Estimates only: a machine-learned model predicted what each named method would give, and no value below is a calculation or measurement. Some random noise has been added.

[ML-HSE06] The binding energy (energy released when two neutral defects form a neutral pair) for a single Mo interstitial as a nearest neighbour of W at a site normally held by Sr in tetragonal SrTiO3 is 4.83 eV.
In the ML-HSE06 description of the first-neighbour pair formed by the Ta_i defect and Ca at a site normally held by Ga in InGaAs2 (P-4m2), the pair dissociation energy (energy needed to split the neutral pair into isolated neutral defects) is about 1.6 eV.
Our ML-HSE06 estimate of the neutral-pair binding energy (positive when the pair is more stable than its separate neutral parts) for Cu2O with substitutional C on the Cu site sitting right next to one vanadium atom in an interstitial position is about 0.9 eV.
Based on ML-HSE06, the neutral-interstitial binding energy for the Li_i defect added to a dopant-vacancy complex of composition C4V in Si (Fd-3m) is estimated at 2.9 eV.
We consider the N_i defect and the B-on-Si substitution side by side in SiGe, ordered as zinc blende (the real alloy is random) (remark: all defects neutral), for which the ML-HSE06 defect-pair binding energy is 1.1 eV.
At the ML-r2SCAN level, the interface segregation energy (lowest-energy interface site minus semiconductor bulk site) for S on the Si sublattice in the interfacial region of Pt2Si/Si(111) (remark: an idealized interface) is about -1.6 eV.
The table lists the ML-r2SCAN work of separation (relaxed separated slabs minus the joined interface, per unit area, with the impurity on its preferred side) for Al(111) bonded to TaSi2(11-21) (C40 structure) with 2/3 ML of O in between (remark: not checked against measurements) as 1.0 J/m².
In the case of Se at a site normally held by Si at the boundary between Si(111) and a film of YGa (remark: an idealized interface), the best-site segregation energy from ML-r2SCAN is about -4.3 eV.
The ML-r2SCAN prediction for the relaxed separation energy per unit area of the interface between Al(111) and AlF3(01-12) (rhombohedral trifluoride structure) containing a sheet density of 4.2e14 S atoms per cm² (remark: not checked against measurements) is about 0.3 J/m2.
Evaluating the full dissociation energy (cost of separating the cluster into a vacancy and individual dopants, all neutral) for a monovacancy with two Ge and one S substituted in its first shell in silicon with ML-HSE06 gives 3.8 eV.
The ML-r2SCAN+rVV10 number for the interfacial work of separation of the Pb(001)/caesium chloride-type RuSi(110) interface after the addition of 4.9 atoms/nm² of B (remark: this method has passed no lab check, and failed one on pairs that react) is about 1.39 J/m².
In ML-r2SCAN, the interfacial work of separation (both surfaces relaxed, impurity retained by the one that binds it more strongly) associated with the Ag(001)/PdCoO2(01-12) (delafossite structure) interface with Mg at an areal density of 8.1 nm^-2 (remark: not checked against measurements) is 1.6 J/m2.
For the work of separation of a film of Ga(010) on molybdenum disilicide-type WSi2(101) with S at an areal density of 7.4 nm^-2 at the interface (remark: not checked against measurements), ML-r2SCAN yields about 0.7 J/m2.
For the solute segregation energy (energy with the dopant at its preferred interface site less that with it in the semiconductor) for a single B atom replacing Si at the plane of contact between TaGe2 and Si(001) (remark: an idealized interface), the ML-r2SCAN value is -0.9 eV.
Evaluating the interface segregation energy for one Te atom in place of a host Si atom at the junction of PdGa5 (relaxed from COD 1522867) and Si(110) (remark: an idealized interface) with ML-r2SCAN gives about -2.0 eV.
ML-r2SCAN | one Cu atom in an interstitial position where Ti3Pt5 meets Si(110) (remark: an idealized interface) | energy of segregation (dopant at the optimal interface site minus dopant in the semiconductor) | about -1.2 eV
For an extra Zn atom between lattice sites adjacent to As at a site normally held by Ge in Ge, ML-HSE06 gives the neutral-state binding energy as 0.5 eV.
ML-HSE06 puts the pair stabilization energy (energy saved by combining two neutral defects into a neutral complex) for an interstitial W atom immediately neighbouring a single Ge vacancy in germanium at 2.3 eV.
